Compound, Space group, System, Theory, Remark, "Energy of formation of the defect with the Fermi energy at the gap centre, in the growth limit that favours it [eV]"
Na2AgPS4, "P21, no. 4", As_{S} defect, "an ML model of the study of a defect (r2SCAN, against HSE06's band edges, with one trapped carrier's self-interaction removed)", further charges may be stable, 1.43